{"formula": "Cd3Se2S", "sg": "I-4m2", "xc": "ML-r2SCAN", "remark": "without LO-TO splitting", "top optical phonon [cm⁻¹]": 267}